None of the values below was calculated or measured; each is a machine-learned estimate of what the named method would yield. Some random noise has been added.

Modelling a defect pair of Bi substituting for Te and As substituting for Zn in cubic zinc telluride with estimated HSE06 hybrid DFT, one finds that the Eb (neutral defects, energy cost of separating the pair) is about 2.2 eV.
We report the estimated HSE06 hybrid DFT complex binding energy (positive means attraction) for neutral defects for the platinum–indium complex (Pt_Sc–In_Sc) in C-type Sc2O3 as 0.4 eV.
Question: For ML WSe2 with one gold atom adsorbed on the sheet sitting right next to substitutional arsenic on the Se site (remark: all defects neutral), what is the pair binding energy in estimated HSE06 hybrid DFT? Answer: 2.3 eV.
The short answer is that the estimated HSE06 hybrid DFT association energy for neutral defects (energy released on pairing) for the Sc–Ni complex (Sc_Zn–Ni_i) in cubic ZnSe is 1.67 eV.
Checked the estimated HSE06 hybrid DFT binding energy (positive if they attract) (between neutral defects) for a Sc interstitial neighboring Sn replacing Ga (Sc<sub>i</sub>–Sn<sub>Ga</sub>) in CuAu-I ordered In<sub>0.5</sub>Ga<sub>0.5</sub>As (#115, ordered arrangement of the alloy atoms) and got about 0.0 eV.
The value we adopt for the estimated HSE06 hybrid DFT E_bind (energy cost of separating the pair) for neutral defects of In on Sn's site next to interstitial Na in rutile SnO2 (P42/mnm) is about 2.8 eV.
The value we adopt for the estimated HSE06 hybrid DFT binding energy (positive if they attract) (between neutral defects) of a Sb–Pd defect pair (Sb_N–Pd_i) in β-silicon nitride (P63/m) is 1.0 eV.
The predicted E_bind (neutral pair from neutral constituents, energy released on pairing) for a Nb interstitial neighboring a Mn interstitial in hexagonal boron nitride, using estimated HSE06 hybrid DFT, is 1.4 eV.
If you need the pair binding energy (neutral pair from neutral constituents, energy cost of separating the pair) for a nearest-neighbor C_i–Ca_Zn pair in cubic ZnS, estimated HSE06 hybrid DFT gives 0.73 eV.
The estimated HSE06 hybrid DFT binding energy Eb for neutral defects (energy released on pairing) for Ti_Al-Ti_La in rhombohedral AlLaO3 is 0.63 eV.
